Estimated by a model fitted to DFT

When the Ge-on-W substitution and the Ta_W substitutional defect on neighbouring sites in bulk 2H-WS2 is calculated with surrogate HSE06 (remark: shallow levels aren't counted), the distance of the -1/-2 level below the conduction band is 0.78 eV.
When a single Si atom replacing N as a nearest neighbour of the Cl_N substitutional defect in bulk hexagonal BN is calculated with estimated HSE06 (remark: shallow levels aren't counted), the +1/0 ionization level above the VBM is 4.38 eV.
We ran ML-HSE06 on a nearest-neighbor pair of a Li interstitial and a Sr atom occupying a Zr site in monoclinic ZrO2 and found that its binding energy (positive if they attract) (Sr_Zr(0) + Li_i(+1) → Sr_Zr–Li_i(+1)) is 0.34 eV.
When Mo atom at an interstitial site with charge +6 in Ga2O3 (β-phase) is calculated with ML-predicted HSE06, the migration barrier is 2.02 eV.
When the first-neighbour pair formed by interstitial F and the Ga-on-C substitution in 4H-SiC is calculated with ML-HSE06 (remark: shallow levels aren't counted), the +1/0 thermodynamic level (from VBM) is 1.04 eV.
We ran ML-HSE06 on P substituting for Si beside C replacing a Si atom in silicon and found that its binding energy (positive if they attract) (C_Si(0) + P_Si(+1) + 2 e⁻ → C_Si–P_Si(-1)) is 0.17 eV.
We ran surrogate HSE06 on the Ag_Hf-H_i complex in monoclinic HfO2 [P21/c] and found that its energy released by the reaction Ag_Hf(-1) + H_i(+1) → Ag_Hf–H_i(0) is 0.9 eV.
We ran ML-HSE06 on the Ti_Ga-K_i complex in wurtzite GaN (remark: shallow levels aren't counted) and found that its transition level above valence band (+2/+1) is 2.31 eV.